Values estimated by a neural network for possibly hypothetical materials:

[ML-r2SCAN+rVV10] Cu2HfI6 [P-3]: compression modulus = 15.5 GPa
[ML-r2SCAN] Sc9Pt3Mo8Ge4Si12 [Pm]: compression modulus = 160 GPa
[ML-r2SCAN] Mg2Sc5Nb5Fe4Ru4 [P63/mmc]: compression modulus = 128 GPa
[ML-r2SCAN+U] MnPtRh2O6 [R3]: compression modulus = 213 GPa